Calculated results with some random noise added

Task: estimate the approximate hybrid DFT (HSE06) result for In on Ga's site next to interstitial Be in wurtzite GaN (space group P63mc).
Answer: pairing energy for In_Ga^0 + Be_i^+2 ⇌ (In_Ga–Be_i)^+2 (energy released on pairing) 0.26 eV

Task: estimate the approximate hybrid DFT (HSE06) result for a lithium dopant on a gallium site adjacent to an interstitial hydrogen atom (Li_Ga–H_i) in β-Ga2O3.
Answer: (0/−1) acceptor level above the valence band 1.59 eV

Task: estimate the approximate hybrid DFT (HSE06) result for Cl on O's site next to Mg on Zr's site in monoclinic ZrO2 (space group P21/c) (remark: the host may rearrange around Cl_O(+3)).
Answer: pairing energy for Cl_O^+3 + Mg_Zr^0 ⇌ (Cl_O–Mg_Zr)^+3 (energy released on pairing) 1.61 eV

Q: What does approximate hybrid DFT (HSE06) give for a fluorine dopant on an oxygen site adjacent to an yttrium dopant on a zirconium site (FO–YZr) in monoclinic ordered Hf0.5Zr0.5O2 (space group Pc) (ordered mixed crystal)?
A: The (+1/0) donor level above the valence band is 0.6 eV.

Task: estimate the approximate hybrid DFT (HSE06) result for an oxygen dopant on a carbon site adjacent to an oxygen dopant on a carbon site (OC–OC) in 4H-SiC.
Answer: (+2/0) transition level above the valence band 2.21 eV

Q: What does approximate hybrid DFT (HSE06) give for Ga on Si's site next to Zn on Si's site in diamond cubic Si (space group Fd-3m)?
A: The (0/−1) acceptor level above the valence band is 0.75 eV.

Q: What does approximate hybrid DFT (HSE06) give for C on Si's site next to a vacancy of Si in zinc-blende SiGe (space group F-43m) (an ordered alloy) (remark: C_Si–v_Si(0) can rearrange into a lower defect; C_Si–v_Si can rearrange into a lower defect)?
A: The (+1/0) donor level above the valence band is -0.01 eV.

Q: What does approximate hybrid DFT (HSE06) give for substitutional sulfur adjacent to substitutional sulfur (SC–SC) in cubic C (space group Fd-3m)?
A: The (+2/+1) double donor level above the valence band is 3 eV.

Task: estimate the approximate hybrid DFT (HSE06) result for an arsenic dopant on a silicon site adjacent to an interstitial fluorine atom (As_Si–F_i) in quartz (SiO2) (space group P3221).
Answer: (+1/0) donor level above the valence band 0.76 eV

Task: estimate the approximate hybrid DFT (HSE06) result for a boron dopant on a silicon site adjacent to a titanium dopant on a hafnium site (BSi–TiHf) in zircon-type HfSiO4.
Answer: (−2/−3) triple acceptor level above the valence band 6.51 eV

Task: estimate the approximate hybrid DFT (HSE06) result for an yttrium dopant on an aluminum site adjacent to a native nitrogen interstitial (Y_Al–N_i) in AlN.
Answer: pairing energy for Y_Al^0 + N_i^+1 ⇌ (Y_Al–N_i)^+1 (energy released on pairing) -0.2 eV

Q: What does approximate hybrid DFT (HSE06) give for the sodium–vacancy pair moving on the zinc sublattice in ZnO (q=-3) (remark: The guest and the vacancy have formal charges of one sign, so they may repel, and be kept together only by the definition)?
A: The ΔEm for migration in the (0 0 1) plane is 1.4 eV.

Q: What does approximate hybrid DFT (HSE06) give for a germanium dopant on an aluminum site adjacent to a silicon dopant on an aluminum site (GeAl–SiAl) in α-Al2O3 (space group R-3c)?
A: The pairing energy for neutral defects (energy released on pairing) is 3.19 eV.

Task: estimate the approximate hybrid DFT (HSE06) result for a beryllium dopant on a boron site adjacent to a silicon dopant on a boron site (BeB–SiB) in h-BN.
Answer: pairing energy for EF at midgap (energy released on pairing) 0.88 eV

Q: What does approximate hybrid DFT (HSE06) give for F on O's site next to interstitial H in alpha-SnO (space group P4/nmm)?
A: The pairing energy for F_O^+1 + H_i^+1 + 2 e⁻ ⇌ (F_O–H_i)^0 (energy released on pairing) is 1.03 eV.

Q: What does approximate hybrid DFT (HSE06) give for an indium dopant on a hafnium site adjacent to a magnesium dopant on a hafnium site (InHf–MgHf) in m-HfO2 (remark: the host may rearrange around In_Hf–Mg_Hf(0); the host may rearrange around Mg_Hf(+1))?
A: The pairing energy for In_Hf^-1 + Mg_Hf^+1 ⇌ (In_Hf–Mg_Hf)^0 (energy released on pairing) is 0.73 eV.

Task: estimate the approximate hybrid DFT (HSE06) result for an aluminum dopant on a titanium site adjacent to a gallium dopant on a titanium site (AlTi–GaTi) in rutile TiO2 (space group P42/mnm) (remark: sensitive to the host's soft mode).
Answer: pairing energy for Al_Ti^+1 + Ga_Ti^-1 ⇌ (Al_Ti–Ga_Ti)^0 (energy released on pairing) 0.52 eV

Q: What does approximate hybrid DFT (HSE06) give for a silicon dopant on a germanium site adjacent to a germanium vacancy (SiGe–VGe) in α-quartz GeO2 (remark: Si_Ge–v_Ge(0) has rearranged away from the named sites; the host may rearrange around Si_Ge–v_Ge(0); Si_Ge–v_Ge can rearrange into a lower defect; v_Ge can rearrange into a lower defect)?
A: The pairing energy for neutral defects (energy released on pairing) is -0.14 eV.

Task: estimate the approximate hybrid DFT (HSE06) result for substitutional bismuth adjacent to substitutional phosphorus (BiGe–PGe) in Ge.
Answer: (+2/0) transition level above the valence band 0.44 eV

Q: What does approximate DFT (r2SCAN) give for diffusion of interstitial calcium in bixbyite Y2O3 (space group Ia-3) (q=+2)?
A: The migration barrier for 3D diffusion is 1.28 eV.

Task: estimate the approximate DFT (r2SCAN) result for Co migration by the interstitial mechanism in La2O3 (space group P-3m1) (hexagonal, charge +1, unpaired electrons: 2).
Answer: ΔEm for migration in the (0 0 1) plane 0.99 eV

Q: What does approximate hybrid DFT (HSE06) give for a nitrogen dopant on an oxygen site adjacent to an oxygen vacancy (NO–VO) in monoclinic InGaZnO4 (space group P2/m) (ordered mixed crystal) (remark: N_O–v_O(+6) may not be converged; N_O(+4) may not be converged)?
A: The pairing energy for N_O^+4 + V_O^+2 ⇌ (N_O–V_O)^+6 (energy released on pairing) is -1.82 eV.

Q: What does approximate DFT (r2SCAN) give for diffusion of interstitial gold in rutile SnO2 (space group P42/mnm) (q=+3)?
A: The migration energy along [0 0 1] is 0.88 eV.

Q: What does approximate hybrid DFT (HSE06) give for an indium dopant on a cadmium site adjacent to a phosphorus dopant on a tellurium site (InCd–PTe) in CdTe?
A: The pairing energy for neutral defects (energy released on pairing) is 2.58 eV.